NbB in contact with O-terminated diamond (111); ML-r2SCAN with HSE06 band edges (remark: this method failed a lab check); n-type Schottky barrier height: 3.35 eV
RhAs in contact with SiGe (110); ML-r2SCAN with HSE06 band edges (remark: this method failed a lab check); n-type Schottky barrier height: 0.76 eV
ZrPt₃ in contact with ZnSe (001); ML-r2SCAN with HSE06 band edges (remark: this method failed a lab check); n-type Schottky barrier height: 1.15 eV
ScNi in contact with Ge (001); ML-r2SCAN with HSE06 band edges (remark: this method failed a lab check); n-type Schottky barrier height: 0.26 eV